Machine-learning estimates for possibly hypothetical materials (not calculations).

Within ML-r2SCAN+rVV10, amorphous N57Ti43 oxide (remark: a learned potential made the glass) is found to have a modulus of elasticity of 58 GPa.
Within ML-r2SCAN+rVV10, non-crystalline Sr₀.₆₈B₀.₃₂O₁.₁₆ (remark: a learned potential made the glass) is found to have a modulus of elasticity of 53 GPa.
Within ML-r2SCAN+rVV10, non-crystalline Hf₀.₃₂Zr₀.₃₁Al₀.₂₃Si₀.₁₄O₁.₈₉ (remark: a learned potential made the glass) is found to have a modulus of elasticity of 132 GPa.
non-crystalline Hf₀.₅₆Ta₀.₃₅Si₀.₀₉O₂.₁₇ was studied in ML-r2SCAN+rVV10 (remark: a learned potential made the glass), where its modulus of elasticity equals 118 GPa.
Within ML-r2SCAN+rVV10, amorphous Bi79Ta21 oxide (remark: a learned potential made the glass) is found to have a modulus of elasticity of 51.6 GPa.
Within ML-r2SCAN+rVV10, a-Sn₀.₆₉Ge₀.₃₁ (remark: a learned potential made the glass) is found to have a modulus of elasticity of 55 GPa.
amorphous P50Ni37H13 at 2.617 g/cm³ was studied in ML-r2SCAN+rVV10 (remark: a learned potential made the glass), where its modulus of elasticity equals 126 GPa.
non-crystalline Ga₀.₄₂Si₀.₂₃In₀.₂₂Se₀.₁₃ was studied in ML-r2SCAN+rVV10 (remark: a learned potential made the glass), where its modulus of elasticity equals 64 GPa.
a-Fe₀.₆₉P₀.₂₁Zr₀.₁ was studied in ML-r2SCAN (remark: a learned potential made the glass; the modulus is about 15% above a fully relaxed glass's), where its modulus of elasticity equals 142 GPa.
Within ML-r2SCAN+rVV10, non-crystalline Bi₀.₅₆Nb₀.₄₄O₁.₉₄ (remark: a learned potential made the glass) is found to have a modulus of elasticity of 57 GPa.
amorphous K51Se49 oxynitride with 43% N was studied in ML-r2SCAN+rVV10 (remark: a learned potential made the glass), where its modulus of elasticity equals 23.9 GPa.
non-crystalline S₀.₅₁Te₀.₂₈Ge₀.₁₅Sb₀.₀₆ was studied in ML-r2SCAN+rVV10 (remark: a learned potential made the glass), where its modulus of elasticity equals 16.9 GPa.
Within ML-r2SCAN+rVV10, non-crystalline Hf₀.₇₄Y₀.₂₆O₁.₈₇ (remark: a learned potential made the glass) is found to have a modulus of elasticity of 140 GPa.
amorphous Si67B19Ge14 oxide was studied in ML-r2SCAN+rVV10 (remark: a learned potential made the glass), where its modulus of elasticity equals 52.6 GPa.
Within ML-r2SCAN+rVV10, non-crystalline In₀.₃₇Lu₀.₃₂Ga₀.₃₁O₁.₅ (remark: a learned potential made the glass) is found to have a modulus of elasticity of 110 GPa.
Within ML-r2SCAN+rVV10, amorphous As62P27Ge11 oxide (remark: a learned potential made the glass) is found to have a modulus of elasticity of 49.9 GPa.
non-crystalline silicon calcium oxynitride (Ca/(Si+Ca) = 0.14, N/(N+O) = 0.5) was studied in ML-r2SCAN+rVV10 (remark: a learned potential made the glass), where its modulus of elasticity equals 140 GPa.
amorphous N28Si67H5 at 2.869 g/cm³ was studied in ML-r2SCAN+rVV10 (remark: a learned potential made the glass), where its modulus of elasticity equals 181 GPa.
non-crystalline S₀.₆₈Te₀.₂₉As₀.₀₃ was studied in ML-r2SCAN+rVV10 (remark: a learned potential made the glass), where its modulus of elasticity equals 13.6 GPa.
Within ML-r2SCAN+rVV10, amorphous C65Ba18P9Mg8 oxide (remark: a learned potential made the glass) is found to have a modulus of elasticity of 41.4 GPa.
a-Fe₀.₆₆Mo₀.₂₄Si₀.₁ was studied in ML-r2SCAN (remark: a learned potential made the glass; the modulus is about 15% above a fully relaxed glass's), where its modulus of elasticity equals 158 GPa.
amorphous Mn64Al36 oxide was studied in ML-r2SCAN+rVV10 (remark: a learned potential made the glass), where its modulus of elasticity equals 66 GPa.
Within ML-r2SCAN+rVV10, non-crystalline Zr₀.₅₈Si₀.₂₁La₀.₁₇P₀.₀₄O₁.₉₄ (remark: a learned potential made the glass) is found to have a modulus of elasticity of 105 GPa.
Within ML-r2SCAN+rVV10, non-crystalline Si₀.₇₈Ti₀.₁₂Zr₀.₁Ox (remark: a learned potential made the glass) is found to have a modulus of elasticity of 64 GPa.
Within ML-r2SCAN+rVV10, non-crystalline C₀.₇₅Hf₀.₁₉H₀.₀₆ (density 2.117 g/cm³) (remark: a learned potential made the glass) is found to have a modulus of elasticity of 189 GPa.
amorphous In10Ga6Te84 was studied in ML-r2SCAN+rVV10 (remark: a learned potential made the glass), where its modulus of elasticity equals 21.1 GPa.
non-crystalline Ta₀.₅₆Sn₀.₃₃Zr₀.₁₁O₂.₂₈ was studied in ML-r2SCAN+rVV10 (remark: a learned potential made the glass), where its modulus of elasticity equals 107 GPa.
non-crystalline Ge₀.₄Te₀.₃₂As₀.₂₈ was studied in ML-r2SCAN+rVV10 (remark: a learned potential made the glass), where its modulus of elasticity equals 33.2 GPa.
Within ML-r2SCAN+rVV10, non-crystalline Al₀.₄₅Mg₀.₂₅Ga₀.₂₃Nb₀.₀₇O₁.₄₅ (remark: a learned potential made the glass) is found to have a modulus of elasticity of 126 GPa.
Within ML-r2SCAN+rVV10, amorphous Si49Zn42La9 oxide (remark: a learned potential made the glass) is found to have a modulus of elasticity of 75 GPa.
non-crystalline silicon boron oxynitride (B/(Si+B) = 0.16, N/(N+O) = 0.25) was studied in ML-r2SCAN+rVV10 (remark: a learned potential made the glass), where its modulus of elasticity equals 92 GPa.
Within ML-r2SCAN+rVV10, non-crystalline HfO2-ZrO2-Sc2O3-SiO2 (37.5 mol% ZrO2, 13.6 mol% Sc2O3 and 8 mol% SiO2, balance HfO2) (remark: a learned potential made the glass) is found to have a modulus of elasticity of 137 GPa.